Within ML-r2SCAN+rVV10, the interface between Ru(0001) and Ga-terminated Ti₂GaC(0001) (211 MAX type) (remark: this method failed a lab check) is found to have a W_sep of 4.38 J/m^2.
a TiPt₈/CdZnTe₂(110) Schottky contact was studied in ML-r2SCAN with HSE06 band edges (remark: this method failed a lab check), where its n-type SBH equals 0.57 eV.
CrWTaO6 (P-31c) was studied in ML-r2SCAN+U, where its predicted band gap equals 1.11 eV.
Within ML-r2SCAN with HSE06's shift, amorphous Si35Ta24Al21Hf20 oxide (remark: a learned potential made the glass; this method failed a lab check) is found to have a predicted E_Tauc of 5.18 eV.